Output of a DFT surrogate for possibly hypothetical materials (not calculations):

- Ga2MgO6V (space group P1): ML-r2SCAN+U and HSE06 magnitude of the piezoelectric charge constant under hydrostatic pressure 6.2 pC/N
- BeMgTe2 (space group P3m1): ML-r2SCAN+rVV10 Debye temperature 244 K
- amorphous Si0.96Sr0.04O1.96: ML-r2SCAN with HSE06's shift (remark: a learned potential made the glass; this method failed a lab check) refractive index at 633 nm 1.48
- Ga5Sr5Zn2 (space group C2/m): ML-r2SCAN interband contribution to ε_2 at 5 eV 4.4